Values estimated by a neural network for known or invented materials

At the ML-r²SCAN+rVV10 with HSE06 band edges level, KNbO₃ (100) grown on Ba₂MgWO₆ (100) shows a valence band offset ΔE_v (positive if lower in Ba₂MgWO₆) of -0.49 eV.

According to ML-r²SCAN+rVV10 with HSE06 band edges, Er₂O₂Se (0001) grown on WSe₂ (0001) (remark: 4f levels left out) has a valence band offset ΔE_v (positive if lower in WSe₂) of 0.36 eV.

According to ML-r²SCAN+rVV10 with HSE06 band edges, BaSe₃ (100) grown on Si (100), lattice match 2 has a valence band offset ΔE_v (positive if lower in Si) of -0.51 eV.

According to ML-r²SCAN+rVV10 with HSE06 band edges, HgCdTe₂ (001) [zincblende (100)] grown on WSe₂ (0001) has a valence band offset ΔE_v (positive if lower in WSe₂) of 0.14 eV.

At the ML-r²SCAN+rVV10 with HSE06 band edges level, tetragonal ZrO₂ (101) grown on ScAlN₂ (110) [wurtzite (10-10)], lattice match 2 shows a valence band offset ΔE_v (positive if lower in ScAlN₂) of -1.75 eV.

According to ML-r²SCAN+rVV10 with HSE06 band edges, Pnma MoO3(100) on Fm-3m YN(100) has a valence band offset ΔE_v (positive if lower in YN) of -2.32 eV.

According to ML-r²SCAN+rVV10 with HSE06 band edges, AlGaAs₂ (100) [zincblende (110)] grown on hexagonal MoS₂ (0001) has a valence band offset ΔE_v (positive if lower in MoS₂) of 0.23 eV.

At the ML-r²SCAN+rVV10 with HSE06 band edges level, SiO₂ (110) [I4̄2d] grown on GdAlO₃ (001) (remark: 4f levels left out) shows a valence band offset ΔE_v (positive if lower in GdAlO₃) of -1.80 eV.

At the ML-r²SCAN+rVV10 with HSE06 band edges level, hexagonal Si₃N₄ (101̄0) grown on SnTe (110) shows a valence band offset ΔE_v (positive if lower in SnTe) of -2.51 eV.

According to ML-r²SCAN+rVV10 with HSE06 band edges, PrScO₃ (001) grown on Si (100), lattice match 4 (remark: 4f levels left out) has a valence band offset ΔE_v (positive if lower in Si) of -3.59 eV.

According to ML-r²SCAN+rVV10 with HSE06 band edges, TiPtGe (100) grown on RuP₂ (010) has a valence band offset ΔE_v (positive if lower in RuP₂) of 0.65 eV.

According to ML-r²SCAN+rVV10 with HSE06 band edges, KNdS₂ (101̄4) grown on CuGaSe₂ (101) (remark: 4f levels left out) has a valence band offset ΔE_v (positive if lower in CuGaSe₂) of -0.97 eV.

At the ML-r²SCAN+rVV10 with HSE06 band edges level, monoclinic ZrO₂ (110) grown on tetragonal ZrO₂ (101) shows a valence band offset ΔE_v (positive if lower in the substrate) of 0.39 eV.

At the ML-r²SCAN+rVV10 with HSE06 band edges level, CaCd₂As₂ (0001) grown on YBO₃ (100) shows a valence band offset ΔE_v (positive if lower in YBO₃) of 3.66 eV.

According to ML-r²SCAN+rVV10 with HSE06 band edges, Sr₂PdO₃ (001) grown on CuInSe₂ (110) has a valence band offset ΔE_v (positive if lower in CuInSe₂) of -0.55 eV.

According to ML-r²SCAN+rVV10 with HSE06 band edges, Pca21 HfO2(100) on R-3c NdAlO3(10-14) (remark: 4f levels left out) has a valence band offset ΔE_v (positive if lower in NdAlO₃) of -0.16 eV.

At the ML-r²SCAN+rVV10 with HSE06 band edges level, Y₂O₃ (110) grown on BaF₂ (110), lattice match 2 shows a valence band offset ΔE_v (positive if lower in BaF₂) of 3.03 eV.

According to ML-r²SCAN+rVV10 with HSE06 band edges, tetragonal ZrO₂ (001) grown on Pr₂O₂Se (0001) (remark: 4f levels left out) has a valence band offset ΔE_v (positive if lower in Pr₂O₂Se) of -2.55 eV.

At the ML-r²SCAN+rVV10 with HSE06 band edges level, Pnma CuSbS2(001) on P-3m1 CaMg2As2(0001) shows a valence band offset ΔE_v (positive if lower in CaMg₂As₂) of -0.92 eV.

According to ML-r²SCAN+rVV10 with HSE06 band edges, Cmc21 SrBi2Ta2O9(100) on P-1 Ca2V2O7(101) has a valence band offset ΔE_v (positive if lower in Ca₂V₂O₇) of 0.30 eV.

According to ML-r²SCAN+rVV10 with HSE06 band edges, hexagonal MoS₂ (0001) grown on Cu₂MgSiS₄ (010) has a valence band offset ΔE_v (positive if lower in Cu₂MgSiS₄) of 0.28 eV.

At the ML-r²SCAN+rVV10 with HSE06 band edges level, NaCl (100) grown on Ba₃As₂O₈ (011̄5) shows a valence band offset ΔE_v (positive if lower in Ba₃As₂O₈) of 0.14 eV.

According to ML-r²SCAN+rVV10 with HSE06 band edges, P-3m1 La2O3(0001) on P-3m1 AgScSe2(0001) has a valence band offset ΔE_v (positive if lower in AgScSe₂) of -2.22 eV.

At the ML-r²SCAN+rVV10 with HSE06 band edges level, cubic HfO₂ (110) grown on SrMnO₃ (100) shows a valence band offset ΔE_v (positive if lower in SrMnO₃) of -0.30 eV.

According to ML-r²SCAN+rVV10 with HSE06 band edges, CaWO₄ (001) grown on SrBi₂O₄ (100) has a valence band offset ΔE_v (positive if lower in SrBi₂O₄) of -2.06 eV.

According to ML-r²SCAN+rVV10 with HSE06 band edges, HfGeTe₄ (010) grown on Ba₂ZnAs₂ (010) has a valence band offset ΔE_v (positive if lower in Ba₂ZnAs₂) of -0.19 eV.

At the ML-r²SCAN+rVV10 with HSE06 band edges level, AgGaSe₂ (101) grown on SnTe (110) shows a valence band offset ΔE_v (positive if lower in SnTe) of -1.15 eV.

At the ML-r²SCAN+rVV10 with HSE06 band edges level, ThS₂ (001) grown on RbSmO₂ (0001) (remark: 4f levels left out) shows a valence band offset ΔE_v (positive if lower in RbSmO₂) of -0.98 eV.

According to ML-r²SCAN+rVV10 with HSE06 band edges, TeO₃ (011̄2) grown on trigonal La₂O₃ (0001) has a valence band offset ΔE_v (positive if lower in La₂O₃) of -2.12 eV.

At the ML-r²SCAN+rVV10 with HSE06 band edges level, SrSi₆N₈ (100) grown on Cu₂O (110) shows a valence band offset ΔE_v (positive if lower in Cu₂O) of -1.14 eV.

According to ML-r²SCAN+rVV10 with HSE06 band edges, Mg₂Si (110) grown on MgH₂ (100) has a valence band offset ΔE_v (positive if lower in MgH₂) of 3.18 eV.

According to ML-r²SCAN+rVV10 with HSE06 band edges, cubic C (111) grown on GaSb (110) has a valence band offset ΔE_v (positive if lower in GaSb) of -0.72 eV.